All results below come from a machine-learned surrogate that estimates what the named method would give; none is a calculation or measurement. Some random noise has been added.

Within the estimated r2SCAN approximation, the relaxed adhesion energy (work per area to split the interface, minimized over which surface keeps the impurity) for a layer of Pt(001) on a substrate of LiTaO3(10-10) (lithium niobate structure) with 9.2 atoms/nm² of Cl sandwiched between them (remark: not checked against measurements) takes the value 0.01 J/m².
Here the segregation energy (best interface site versus semiconductor bulk, negative values favour pile-up) for interstitial Nb where amorphous Al2Mg2O5 meets Si(001) (remark: an idealized interface; a learned potential made the glass) is given by estimated r2SCAN as -0.2 eV.
Result for a single Cd atom replacing Ge next to a single Zr interstitial in SiGe, ordered as zinc blende (the real alloy is random), estimated HSE06 level, binding energy (cost of moving the two defects far apart, all species neutral): 2.34 eV.
For InGaZnO4 (P2/m) containing the Zn vacancy and substitutional Si on the Zn site as nearest neighbours, the estimated HSE06 pair binding energy (neutral charge states, negative if unbound) is 4.2 eV.
For the relaxed adhesion energy (work per area to split the interface, minimized over which surface keeps the impurity) of the Sr(111)/CuAl2-type W2B(101) interface with 11.5 O atoms per square nanometre (remark: this method has passed no lab check, and failed one on pairs that react), estimated r2SCAN+rVV10 yields 2.58 J/m2.
For the pair binding strength (energy by which the neutral pair lies below its separate neutral constituents) of silicon containing Ru substituting for Si and W occupying one Si site as nearest neighbours, estimated HSE06 yields 1.20 eV.
Density functional theory with estimated r2SCAN+rVV10 puts the work of adhesion (energy per area to part the interface into relaxed surfaces, leaving the impurity where the energy is lower) for the Pt(001)-on-antifluorite-type Li2O(110) interface carrying 13.6 atoms/nm² of Zr (remark: this method failed a lab check: a work of adhesion's change between two substrates) at 0.76 J/m2.
Q: What is the estimated r2SCAN interface segregation energy (lowest-energy interface site minus semiconductor bulk site) for Li at an interstitial site at the interface between amorphous Al2Hf2O7 and Si(001) (remark: an idealized interface; a learned potential made the glass)? A: -1.8 eV.
The value we adopt for the estimated r2SCAN segregation energy per atom (most stable interface position minus a position inside the semiconductor) of P substituting for Si where Ti5Ge3 meets SiGe(110) (remark: an idealized interface) is -1.4 eV.
